Surrogate-model predictions

estimated r²SCAN+rVV10 gives trigonal Ni2In3(0001)/cubic SrHg(100) a W_sep of 1.97 J/m².
estimated r²SCAN+rVV10 predicts that orthorhombic iridium monosilicide (101)/face-centered cubic platinum(111) has a W_sep of 4.08 J/m².
estimated r²SCAN+rVV10 predicts that cubic VFeSb(100)/cubic barium magnesium tungstate (100) has a W_sep of 2 J/m².
estimated r²SCAN+rVV10 predicts that monoclinic tantalum diantimonide (10-1)/orthorhombic lanthanum gallate (110) (remark: this method failed a lab check: work of separation) has a W_sep of 0.66 J/m².
estimated r²SCAN+rVV10 gives strontium(001)/tantalum pentoxide (100) (B-type pentoxide structure) (remark: this method failed a lab check: a work of adhesion's change between two substrates) a W_sep of 1.28 J/m².
estimated r²SCAN+rVV10 predicts that hexagonal Nb3Se4(11-20)/orthorhombic potassium cuprate(III) (010) (remark: this method failed a lab check: work of separation) has a W_sep of 0.25 J/m².
estimated r²SCAN+rVV10 predicts that tetragonal tantalum phosphide (001)/orthorhombic calcium sulfate (010) (remark: this method failed a lab check: work of separation) has a W_sep of 0.87 J/m².
estimated r²SCAN+rVV10 gives Ta(110) on LaScO3(010) (orthorhombic perovskite structure) (remark: this method failed a lab check: a work of adhesion's change between two substrates) a W_sep of 2.02 J/m².